Estimates, from a fitted model

compound | ML-estimated volume per atom [Å³]
HfHgN₂ | 14.43
Ba6Na2Ti2S2O17 | 14.61
Ca₃SrTa₂O₉ | 13.58
Rb₂HgI₄ | 46.1
GaBH₅Br₃O₅ | 14.57
LiMnAlP₂O₁₁ | 13.20
La₂₅Cr₄₉P₃₃ [#187] | 17.51
SiS₀.₆₄Se₁.₃₆ | 27.2
Ti₆Mo₂H₈Cl₈O₅ | 14.29
Na₄Fe₇P₆S₂₄ | 21.3
C₂H₉B₅Sb [#15] | 10.78
BaH₂C₂S₂Br₂N₂ | 19.70
KHgCl3 | 28.2
KZr₆GeCl₁₅ | 25.2
Sc₄InSbS₉ [#41] | 21.3
YSc₂In₂Si₃Ni₅ | 15.66